Estimates, from a fitted model

For each compound: ML-estimated enthalpy of formation from the elements [eV atom⁻¹]; ML-estimated melting point [kelvin]; ML-estimated linear thermal expansion coefficient [ppm/K]; ML-estimated Young modulus [GPa]; ML-estimated bulk modulus [GPa]
Ge2N4C is -0.03, 1063, 7.6, 87, 69
Cs0.98Rb0.02MgPH12S10 is -0.49, 519, 26.7, 15.0, 13
MgAgCl3 is -1.58, 711, 25.9, 32.7, 33
Cr7Si3 (chromium silicide) is -0.29, 1955, 10.2, 332, 170
Sr2BPd3F13 is -2.71, 956, 16.2, 46.4, 48
platinum triiodide is -0.22, 664, 31.6, 25.1, 19
Fe(TbS2)2 is -1.81, 1773, 9.9, 84, 78
dysprosium trihydride is -0.63, 1400, 13.1, 133, 90